Estimates for ideal, clean interfaces

Calculations on Cmcm ZrSi2(010) on Pnma PtGe(011) with ML-estimated r2SCAN+rVV10 yield a work of separation of 2.78 J/m^2.
With ML-estimated r2SCAN+rVV10, we obtain for NdSe(100) grown on MgPd(100) a work of separation of 1.89 J/m^2.
With ML-estimated r2SCAN+rVV10, we obtain for CoGe₂(110) grown on YB₆(110) a work of separation of 2.9 J/m^2.
Calculations on P21/c NdS2(100) on P-43m Cu3NbSe4(100) with ML-estimated r2SCAN+rVV10 yield a work of separation of 0.97 J/m^2.
Calculations on YNi₂(110) grown on Ca₂SiO₄(010) with ML-estimated r2SCAN+rVV10 (remark: this method failed a lab check: work of separation) yield a work of separation of 1.53 J/m^2.
Calculations on Ti₃O(101̄0) grown on Ni₃C(011̄2) with ML-estimated r2SCAN+rVV10 yield a work of separation of 5.03 J/m^2.
With ML-estimated r2SCAN+rVV10, we obtain for Rh(100) grown on PtS(101) (remark: this method failed a lab check: work of separation) a work of separation of 2.78 J/m^2.
With ML-estimated r2SCAN+rVV10, we obtain for Co₂FeAl(100) grown on SnO(001) (remark: this method failed a lab check: work of separation) a work of separation of 1.97 J/m^2.